monolayer HfS2 on Os(0001) by ML-r2SCAN+rVV10 with HSE06 band edges (remark: this method failed a lab check) → n-type Schottky barrier height 0.44 eV
ML antimonene in contact with Mg(0001) by ML-r2SCAN+rVV10 with HSE06 band edges (remark: this method failed a lab check) → n-type Schottky barrier height 0.67 eV
ML ZrNCl in contact with NbS₂ by ML-r2SCAN+rVV10 with HSE06 band edges (remark: this method failed a lab check) → n-type Schottky barrier height 1.65 eV
ML Sb₂Te₃ in contact with Bi(011̄2) by ML-r2SCAN+rVV10 with HSE06 band edges (remark: this method failed a lab check) → n-type Schottky barrier height -0.15 eV
ML WSSe (S side down) in contact with Au(111) by ML-r2SCAN+rVV10 with HSE06 band edges (remark: this method failed a lab check) → n-type Schottky barrier height 0.62 eV
monolayer MoSi2N4 on CuZn(110) by ML-r2SCAN+rVV10 with HSE06 band edges (remark: this method failed a lab check) → n-type Schottky barrier height 0.86 eV
monolayer BiOBr on RuO2(110) by ML-r2SCAN+rVV10 with HSE06 band edges (remark: this method failed a lab check) → n-type Schottky barrier height 0.31 eV
ML ZrS₃ in contact with Re(101̄0) by ML-r2SCAN+rVV10 with HSE06 band edges (remark: this method failed a lab check) → n-type Schottky barrier height 0.12 eV
ML HfSe₂ in contact with RuAl(110) by ML-r2SCAN+rVV10 with HSE06 band edges (remark: this method failed a lab check) → n-type Schottky barrier height 0.29 eV
ML GaTe in contact with PdTe₂ by ML-r2SCAN+rVV10 with HSE06 band edges (remark: this method failed a lab check) → n-type Schottky barrier height 1.03 eV
ML Bi₂Se₃ in contact with graphite by ML-r2SCAN+rVV10 with HSE06 band edges (remark: this method failed a lab check) → n-type Schottky barrier height -0.61 eV
ML phosphorene in contact with Pt₃Sn(111) by ML-r2SCAN+rVV10 with HSE06 band edges (remark: this method failed a lab check) → n-type Schottky barrier height 0.44 eV
ML HfSe₂ in contact with Ir(111) by ML-r2SCAN+rVV10 with HSE06 band edges (remark: this method failed a lab check) → n-type Schottky barrier height 0.43 eV
monolayer WSi2N4 on WSi2(110) by ML-r2SCAN+rVV10 with HSE06 band edges (remark: this method failed a lab check) → n-type Schottky barrier height 0.98 eV
ML PbI₂ in contact with Au(100) by ML-r2SCAN+rVV10 with HSE06 band edges (remark: this method failed a lab check) → n-type Schottky barrier height 0.24 eV
ML HfS₂ in contact with Zr(0001) by ML-r2SCAN+rVV10 with HSE06 band edges (remark: this method failed a lab check) → n-type Schottky barrier height 0.45 eV